Estimated by a model fitted to DFT

At the ML-predicted HSE06 level, Ba on Sr's site next to Mo on Sr's site in tetragonal SrTiO3 (I4/mcm) shows a complex binding energy (Fermi level at the conduction band minimum, positive means attraction) of -0.09 eV. At the estimated r2SCAN level, C migration by the interstitial mechanism in Si (Fd-3m) (diamond-cubic, charge -2) shows a migration barrier of 0.64 eV. According to ML-r2SCAN, Y migration by the vacancy mechanism in BAs (F-43m) (zinc-blende, on B's site, paired with a vacancy of B, charge +3) has a migration barrier of 3.66 eV. According to estimated HSE06, migration of the Ar interstitial in wurtzite OZn (neutral) has a migration barrier of 0.81 eV. At the estimated HSE06 level, a defect pair of an interstitial Ni atom and Al-site In (Ni_i–In_Al) in sapphire (Al2O3) (remark: shallow levels aren't counted) shows an ε(1+/2+) − Ev of 2.78 eV. According to surrogate HSE06, a defect pair of Si-site P and C-site Be (PSi–BeC) in 3C-CSi (F-43m, #216) has a complex binding energy (neutral defects, positive means attraction) of 2.98 eV. At the ML-HSE06 level, migration of the Sn interstitial in orthorhombic N2OSi2 (neutral) shows a migration barrier of 0.83 eV. At the surrogate HSE06 level, Sb on Ga's site next to Sn on Ga's site in wurtzite GaN (P63mc) shows a complex binding energy (neutral defects, positive means attraction) of -0.35 eV. According to ML-estimated HSE06, a defect pair of B-site Ga and B-site Al (GaB–AlB) in hexagonal BN (remark: shallow levels aren't counted) has an ε(0/1+) − Ev of 0.22 eV. According to surrogate HSE06, a defect pair of the O self-interstitial and an interstitial Fe atom (O_i–Fe_i) in baddeleyite-type HfO2 has a complex binding energy (Fe_i[1+] + O_i[2−] ⇌ (Fe_i-O_i)[1−], positive means attraction) of 0.88 eV. At the estimated HSE06 level, a defect pair of an interstitial Cl atom and Se-site P (Cl_i–P_Se) in zincblende SeZn shows a complex binding energy (Fermi level in the middle of the gap, positive means attraction) of 0.14 eV. At the ML-estimated HSE06 level, a defect pair of Mg-site Ge and O-site Cl (GeMg–ClO) in rocksalt MgO (remark: shallow levels aren't counted) shows an Ec − ε(1+/3+) of 2.84 eV. According to surrogate HSE06, a defect pair of O-site N and La-site C (NO–CLa) in hexagonal La2O3 (remark: shallow levels aren't counted) has an ε(2−/0) − Ev of 4.1 eV. According to ML-HSE06, As on F's site next to Si on Ca's site in CaF2 (Fm-3m) (remark: shallow levels aren't counted) has an ε(4−/2−) − Ev of 9.21 eV. At the estimated HSE06 level, N on O's site next to Sb on Sc's site in cubic Sc2O3 (Ia-3) (remark: shallow levels aren't counted) shows an ε(4+/6+) − Ev of 0.8 eV. According to ML-estimated HSE06, a defect pair of Si-site Re and Si-site Fe (ReSi–FeSi) in beta-N4Si3 (P63/m, #176) (remark: shallow levels aren't counted) has an ε(0/1+) − Ev of 1.32 eV. At the ML-HSE06 level, a defect pair of Al-site Hf and antisite Al on the N sublattice (HfAl–AlN) in wurtzite AlN (P63mc, #186) shows a complex binding energy (neutral defects, positive means attraction) of 2.37 eV. At the surrogate HSE06 level, a defect pair of W-site Si and W-site La (SiW–LaW) in 2H-S2W shows a complex binding energy (La_W[1−] + Si_W[0] ⇌ (La_W-Si_W)[1−], positive means attraction) of 1.04 eV. At the ML-predicted HSE06 level, a defect pair of an interstitial C atom and Ti-site Na (C_i–Na_Ti) in rutile (O2Ti) (remark: shallow levels aren't counted) shows an ε(2−/1−) − Ev of 2.49 eV. At the estimated HSE06 level, Be on Y's site next to N on O's site in cubic Y2O3 (Ia-3) (remark: shallow levels aren't counted) shows an ε(2+/3+) − Ev of 1.6 eV. According to ML-estimated HSE06, a defect pair of an interstitial Fe atom and S-site O (Fe_i–O_S) in molybdenite (MoS2) (P63/mmc, #194) (remark: shallow levels aren't counted) has an ε(1+/2+) − Ev of 0.37 eV. According to surrogate HSE06, Mn migration by the interstitial mechanism in SiGe (F-43m) (ordered zinc-blende, charge +2) has a migration barrier of 0.74 eV. According to ML-HSE06, a defect pair of an interstitial F atom and Sn-site Si (F_i–Si_Sn) in alpha-OSn has a complex binding energy (Si_Sn[0] + F_i[1+] ⇌ (Si_Sn-F_i)[1+], positive means attraction) of 0.45 eV. According to ML-predicted HSE06, a defect pair of a vacant Ga site and In-site Ge (VGa–GeIn) in GaInO4Zn (P2/m, #10) (an ordered alloy) has a complex binding energy (Ge_In[1+] + Va_Ga[0] + h⁺ ⇌ (Ge_In-Va_Ga)[2+], positive means attraction) of 0.38 eV. At the ML-estimated HSE06 level, N on O's site next to W on Ga's site in beta-Ga2O3 (C2/m) (remark: shallow levels aren't counted) shows an ε(2+/4+) − Ev of 0.54 eV. At the ML-predicted HSE06 level, F on C's site next to S on C's site in C (Fd-3m) shows a complex binding energy (neutral defects, positive means attraction) of 6.99 eV. At the surrogate HSE06 level, Ga on O's site next to P on O's site in ceria (CeO2) (Fm-3m) shows a complex binding energy (neutral defects, positive means attraction) of 1.88 eV. At the ML-estimated HSE06 level, a defect pair of Si-site Re and Si-site Hf (ReSi–HfSi) in α-quartz O2Si (P3221, #154) shows a complex binding energy (Hf_Si[0] + Re_Si[3+] ⇌ (Hf_Si-Re_Si)[3+], positive means attraction) of 0.09 eV. According to ML-predicted r2SCAN, vacancy-mediated Mn diffusion on the N sublattice in rocksalt NTi has a migration barrier of 3.7 eV. According to ML-HSE06, a defect pair of a vacant W site and W-site Be (VW–BeW) in 2H-Se2W has a complex binding energy (Fermi level at the conduction band minimum, positive means attraction) of -0.56 eV. According to ML-r2SCAN, vanadium migration by the interstitial mechanism in GaP (F-43m) (zinc-blende, charge +2) has a migration barrier of 1.45 eV. According to ML-predicted HSE06, a defect pair of Hf-site Na and O-site F (NaHf–FO) in ordered Hf0.5Zr0.5O2 (Pc, #7) (an ordered alloy) (remark: shallow levels aren't counted) has an ε(0/1+) − Ev of 0.84 eV.